Predictions of a model fitted to DFT for possibly hypothetical materials

## Cl2HILi4 (space group Pmn21)
ML-r²SCAN+rVV10 results
electron DOS effective mass: 1.08 m₀

## C15H6MnN7S (space group Pmn21)
ML-r²SCAN+rVV10 results
conduction-band effective mass along c: 5.9 m₀